Machine-learning estimates, not calculations

- MgMoN2 (0001)/RbO (011) junction: ML-estimated r²SCAN+rVV10 interface separation energy 0.75 J m-2
- SiTe2 (0001)/AgInO2 (01-12) junction: ML-estimated r²SCAN+rVV10 (remark: this method failed a lab check: work of separation) interface separation energy 0.53 J m-2
- TaN (10-11) (P-6m2)/CaZn2As2 (0001) junction: ML-estimated r²SCAN+rVV10 (remark: this method failed a lab check: work of separation) interface separation energy 2.35 J m-2
- P4/mmm MnPt(101) on Pmmn RuB2(001): ML-estimated r²SCAN+rVV10 interface separation energy 3.73 J m-2
- Al (111)/TiSb2 (110) junction: ML-estimated r²SCAN+rVV10 interface separation energy 1.75 J m-2
- CoGa3 (111)/AcCl3 (10-10) junction: ML-estimated r²SCAN+rVV10 (remark: this method failed a lab check: work of separation) interface separation energy 0.4 J m-2
- RuO2 (100)/Ag (100) junction: ML-estimated r²SCAN+rVV10 interface separation energy 1.26 J m-2
- Im-3m Na(100) on Fm-3m LaN(100): ML-estimated r²SCAN+rVV10 (remark: this method failed a lab check: work of separation) interface separation energy 0.4 J m-2
- cubic C (111)/BaMg2As2 (10-11) junction: ML-estimated r²SCAN+rVV10 interface separation energy 1.3 J m-2
- Fm-3m YH2(111) on P213 CoSi(100): ML-estimated r²SCAN+rVV10 interface separation energy 2.44 J m-2
- Ta (110) bonded to MgTiO3 (10−14) (ilmenite type): ML-estimated r²SCAN+rVV10 (remark: this method failed a lab check: a work of adhesion's change between two substrates) work of interfacial separation per unit area 1.98 J m-2
- Pm-3m NdZn(110) on R-3m RbHoSe2(10-14): ML-estimated r²SCAN+rVV10 (remark: this method failed a lab check: work of separation) interface separation energy 1.1 J m-2
- C2/m Al2O3(100) on Cmcm AgCuS(010): ML-estimated r²SCAN+rVV10 interface separation energy 0.31 J m-2
- Fm-3m HfN(100) on Fm-3m SnF3(100): ML-estimated r²SCAN+rVV10 (remark: this method failed a lab check: work of separation) interface separation energy 1.49 J m-2
- CuAlTe2 (001)/RbSmO2 (0001) junction: ML-estimated r²SCAN+rVV10 interface separation energy 0.46 J m-2
- HfTe2 (0001)/Nb21S8 (110) junction: ML-estimated r²SCAN+rVV10 interface separation energy 1.6 J m-2
- Ta (110) bonded to RuB2 (210) (ruthenium diboride type): ML-estimated r²SCAN+rVV10 (remark: this method has passed no lab check, and failed one on pairs that react) work of interfacial separation per unit area 5.04 J m-2
- MoP (0001)/ZrH2 (112) junction: ML-estimated r²SCAN+rVV10 interface separation energy 3.13 J m-2
- NbAs (103)/TaAs (001) junction: ML-estimated r²SCAN+rVV10 interface separation energy 3.64 J m-2
- P4/mmm NbIr(101) on P63/mmc Ti(10-10): ML-estimated r²SCAN+rVV10 interface separation energy 4.69 J m-2
- Ni3Si (110)/Pd3Sn (111) junction: ML-estimated r²SCAN+rVV10 interface separation energy 3.56 J m-2
- Rb2S3 (110)/Ca2ZnN2 (110) junction: ML-estimated r²SCAN+rVV10 interface separation energy 0.38 J m-2
- P63/mmc Ti(10-10) on P63/mmc SrCuAs(10-10): ML-estimated r²SCAN+rVV10 (remark: this method failed a lab check: work of separation) interface separation energy 2.11 J m-2
- Re (10-10)/V2AlC (0001) junction: ML-estimated r²SCAN+rVV10 interface separation energy 5.71 J m-2
- Im-3m Fe(110) on R-3m CdCN2(11-20): ML-estimated r²SCAN+rVV10 (remark: this method failed a lab check: work of separation) interface separation energy 1.65 J m-2
- Pnma Ir2Si(001) on I41/amd YSi2(101): ML-estimated r²SCAN+rVV10 interface separation energy 3.54 J m-2
- LaSn3 (111)/Pt2Si3 (0001) junction: ML-estimated r²SCAN+rVV10 interface separation energy 2.13 J m-2
- NbIr (110)/TbZn (100) junction: ML-estimated r²SCAN+rVV10 interface separation energy 3.91 J m-2
- P42/mnm RuO2(110) on Fm-3m Ni(111): ML-estimated r²SCAN+rVV10 interface separation energy 2.3 J m-2
- Pd2Ge (11-21)/CoGe (100) junction: ML-estimated r²SCAN+rVV10 interface separation energy 2.61 J m-2
- Fm-3m ScB12(100) on P63/mmc Mg(10-10): ML-estimated r²SCAN+rVV10 interface separation energy 2.69 J m-2
- CuAu (101) bonded to BaSO4 (100) (baryte type): ML-estimated r²SCAN+rVV10 (remark: this method failed a lab check: a work of adhesion's change between two substrates) work of interfacial separation per unit area 0.49 J m-2